Surrogate-model predictions

1. WSi2 (101) [I4/mmm]/CeO2 (110) [Fm-3m] interface: estimated r2SCAN+rVV10 (remark: this method failed a lab check: work of separation) work of separation 1.59 J/m²
2. RuSi (110) [P2_13]/NaScO2 (10-14) [R-3m] interface: estimated r2SCAN+rVV10 work of separation 1.2 J/m²
3. ZrTe2 (0001) [P-3m1]/La (0001) [P6_3/mmc] interface: estimated r2SCAN+rVV10 work of separation 1.89 J/m²
4. Pm-3n Mo3Si(100) on Fm-3m ThN(100): estimated r2SCAN+rVV10 work of separation 2.68 J/m²
5. Sr (10-10) [P6_3/mmc]/CuGaO2 (01-12) [R-3m] interface: estimated r2SCAN+rVV10 (remark: this method failed a lab check: work of separation) work of separation 1.66 J/m²
6. Ir3Si4 (100) [Pnma]/ZnAl2O4 (100) [Fd-3m] interface: estimated r2SCAN+rVV10 (remark: this method failed a lab check: work of separation) work of separation 2.53 J/m²
7. Nb2Se (001) [C2/m]/CdSiAs2 (110) [I-42d] interface: estimated r2SCAN+rVV10 (remark: this method failed a lab check: work of separation) work of separation 0.84 J/m²
8. P21 Te2O5(001) on I-42d CuGaTe2(110): estimated r2SCAN+rVV10 work of separation 0.48 J/m²
9. Ga (111) [Cmce]/LaTe (100) [Fm-3m] interface: estimated r2SCAN+rVV10 work of separation 1.25 J/m²
10. Pnma NiSi(001) on P6/mmm ThNi2(0001): estimated r2SCAN+rVV10 work of separation 4.3 J/m²
11. KI (110) [Fm-3m]/TaON (100) [P2_1/c] interface: estimated r2SCAN+rVV10 work of separation 0.43 J/m²
12. K (110)/LaInO3 (010): estimated r2SCAN+rVV10 (remark: this method failed a lab check: a work of adhesion's change between two substrates) work of separation 2.21 J/m²
13. Pnma SrCaSi(001) on R-3c InF3(10-14): estimated r2SCAN+rVV10 work of separation 2.93 J/m²
14. CoSi (100) [P2_13]/NiBr2 (0001) [R-3m] interface: estimated r2SCAN+rVV10 (remark: this method failed a lab check: work of separation) work of separation 0.4 J/m²
15. Hf (10-11) [P6_3/mmc]/GeTe (110) [Fm-3m] interface: estimated r2SCAN+rVV10 (remark: this method failed a lab check: work of separation) work of separation 2.35 J/m²
16. Sb2Te (0001) [P-3m1]/Sc2C (0001) [P-3m1] interface: estimated r2SCAN+rVV10 work of separation 1.95 J/m²
17. Pnma LaInO3(001) on P63/mmc InGaO3(0001): estimated r2SCAN+rVV10 work of separation 2.16 J/m²
18. Re (0001)/Si-terminated V3Si (111): estimated r2SCAN+rVV10 (remark: this method has passed no lab check, and failed one on pairs that react) work of separation 4.91 J/m²
19. LaZn (110) [Pm-3m]/NbIr (100) [P4/mmm] interface: estimated r2SCAN+rVV10 work of separation 3.71 J/m²
20. R-3m HgIn(11-20) on Cmm2 V2MoO8(010): estimated r2SCAN+rVV10 (remark: this method failed a lab check: work of separation) work of separation 1.19 J/m²
21. Cmcm ScSi(010) on Pm-3m YMg(100): estimated r2SCAN+rVV10 work of separation 2.55 J/m²
22. LaPt2 (111) [Fd-3m]/NbTe4 (111) [P4/mcc] interface: estimated r2SCAN+rVV10 work of separation 2.47 J/m²
23. I4/mcm Ta2Ni(110) on P63/mmc Co(0001): estimated r2SCAN+rVV10 work of separation 5.13 J/m²
24. FeNi (100) [P4/mmm]/AlNbO4 (001) [C2/m] interface: estimated r2SCAN+rVV10 (remark: this method failed a lab check: work of separation) work of separation 0.97 J/m²
25. P6/mmm AlB2(10-12) on I-42d AgAlSe2(101): estimated r2SCAN+rVV10 (remark: this method failed a lab check: work of separation) work of separation 1.3 J/m²
26. Fm-3m La(111) on Fd-3m LiGa(111): estimated r2SCAN+rVV10 work of separation 1.48 J/m²
27. RuO2 (100) [P4_2/mnm]/HfPdSn (110) [F-43m] interface: estimated r2SCAN+rVV10 (remark: this method failed a lab check: work of separation) work of separation 3.56 J/m²
28. ZnTe (110) [F-43m]/Rh2S3 (010) [Pbcn] interface: estimated r2SCAN+rVV10 work of separation 0.96 J/m²
29. Sr2SnS4 (010) [Ama2]/Sr3SiO (100) [Pnma] interface: estimated r2SCAN+rVV10 work of separation 1.55 J/m²
30. Mo3Ge (100) [Pm-3n]/Ba2HfS4 (001) [I4/mmm] interface: estimated r2SCAN+rVV10 (remark: this method failed a lab check: work of separation) work of separation 1.62 J/m²
31. LiPd (0001) [P-6m2]/Hf5Ge3 (10-10) [P6_3/mcm] interface: estimated r2SCAN+rVV10 work of separation 3.99 J/m²
32. Sn(100) on NaTaO3(010) (orthorhombic perovskite structure): estimated r2SCAN+rVV10 (remark: this method failed a lab check: a work of adhesion's change between two substrates) work of separation 0.48 J/m²